Note: every value here is a machine-learned estimate of the named method's result; none was calculated or measured. Some random noise has been added.

The ML-predicted HSE06 hybrid DFT trap binding energy (last interstitial only, all species neutral, positive if trapped) for C at an interstitial site attached to a vacancy with three Bi on neighbouring lattice sites in germanium is 1.3 eV.
Going by ML-predicted HSE06 hybrid DFT, the Eb (positive if bound) for neutral pair from neutral constituents for Si-site Zr complexed with Ge-site Zn in zinc-blende SiGe (chemically ordered alloy) should be 0.7 eV.
The ML-predicted HSE06 hybrid DFT value of the binding energy Eb (energy cost of separating the pair) for neutral defects for a nearest-neighbor F_i–Hf_Ge pair in zinc-blende Si0.5Ge0.5 (ordered alloy) is about 1.7 eV.
For the capture energy (drop in energy on adding one neutral interstitial to the neutral cluster) for W at an interstitial site attached to the TeV complex in α-Ge, the ML-predicted HSE06 hybrid DFT value is about 2.2 eV.
In the ML-predicted HSE06 hybrid DFT description of the SV cluster in diamond-cubic germanium with one Hf atom in an interstitial position attached, the interstitial trapping energy (energy before capture minus energy after, neutral charge states throughout) is 3.7 eV.
